Machine-learning estimates for possibly hypothetical materials

[ML-r²SCAN shifted to the HSE06 gap with spin–orbit coupling] LaYCrO6 in P-1, no. 2: reciprocal dispersive power = 15.5
[ML-r²SCAN shifted to the HSE06 gap with spin–orbit coupling] BiCrBr6 in C2, no. 5: reciprocal dispersive power = 8.6